Surrogate-model predictions

Task: estimate the ML-estimated HSE06 result for Pt on Si's site next to interstitial Ni in diamond cubic Si (Fd-3m).
Answer: binding energy (Fermi level at the conduction band minimum, positive if bound) 0.55 eV